Gd3HfTeH2O9 (#170)
functional: ML-r2SCAN, without spin-orbit coupling, over all directions
electron effective mass m*: 3.3 m_e

NiGe(AsO4)2(100) surface (#12), from the bulk band edges
functional: ML-DFT-r2SCAN
VBM depth below vacuum: 9.06 eV

P21/c La2Si2O7(100)/Pnnm CaBr2(010) stack, lattice match 2
functional: ML-r2SCAN+rVV10 with HSE06 band edges
VBM of La2Si2O7 relative to CaBr2: -0.62 eV

intermetallic Ir2Al3(01-11) surface (#164)
functional: ML-DFT-r2SCAN
electron work function: 4.50 eV